ML-r2SCAN meta-GGA predicts that Tl$_{6}$TeO$_{12}$ [R$\bar{3}$, No. 148] (remark: without LO-TO splitting) has an ω$_{max}$(Γ) of 683 cm^-1. ML-r2SCAN+rVV10 gives Ba$_{2}$AlSbSe$_{5}$ [Cmc2$_{1}$, No. 36] (remark: without LO-TO splitting) an ω$_{max}$(Γ) of 401 cm^-1. ML-PBEsol+U gives Ni2GeO4 [I41/amd] (remark: without LO-TO splitting) an ω$_{max}$(Γ) of 753 cm^-1. ML-r2SCAN+rVV10 gives K$_{4}$AuBr$_{3}$ [Cmmm, No. 65] (remark: without LO-TO splitting) an ω$_{max}$(Γ) of 156 cm^-1. ML-r2SCAN meta-GGA predicts that GdBi2O4Cl [P4/mmm] (remark: without LO-TO splitting) has an ω$_{max}$(Γ) of 534 cm^-1. ML-r2SCAN meta-GGA gives Al$_{4}$Zn$_{3}$In$_{4}$Fe$_{9}$ [P4$_{2}$/mcm, No. 132] (remark: without LO-TO splitting) an ω$_{max}$(Γ) of 345 cm^-1. ML-r2SCAN meta-GGA predicts that RbPtAsS2 [Cmc21] (remark: without LO-TO splitting) has an ω$_{max}$(Γ) of 397 cm^-1. ML-r2SCAN meta-GGA gives Ho$_{2}$Ac(OH)$_{9}$ [P6$_{3}$/m, No. 176] (remark: without LO-TO splitting) an ω$_{max}$(Γ) of 3775 cm^-1. ML-r2SCAN meta-GGA predicts that NaTmF$_{4}$ [P3, No. 143] (remark: without LO-TO splitting) has an ω$_{max}$(Γ) of 469 cm^-1. ML-r2SCAN meta-GGA predicts that Ag$_{3}$Zr$_{2}$F$_{14}$ [P$\bar{1}$, No. 2] (remark: without LO-TO splitting) has an ω$_{max}$(Γ) of 610 cm^-1. ML-r2SCAN meta-GGA predicts that Mg$_{4}$ZnO$_{5}$ [P$\bar{1}$, No. 2] (remark: without LO-TO splitting) has an ω$_{max}$(Γ) of 601 cm^-1. ML-r2SCAN meta-GGA predicts that BaAuGe [P2$_{1}$3, No. 198] (remark: without LO-TO splitting) has an ω$_{max}$(Γ) of 198 cm^-1.